Estimates, from a fitted model

ML-estimated highest phonon frequency [cm^-1]:
AsI5 | 240
YbSmS3 | 320
Y2MnTe4 (R-3m) | 190
Bi3BeCl3O4 | 870
Ge2H2O3 (R-3) | 2100
CsNbCO | 1200
Mo0.9W1.1Se4 | 340
CeCuAsS | 260
NaLiHN | 2500
NbTl3Se4 | 280
Na0.75K0.25YbSe2 | 190
NiSb2F12 (nickel hexafluoroantimonate) | 700
Li2CrMo4 | 430
Yb1.95Ga0.05Se3 | 200
As0.23Ti0.77Te | 270
BaBi0.02Sb0.98O3 | 680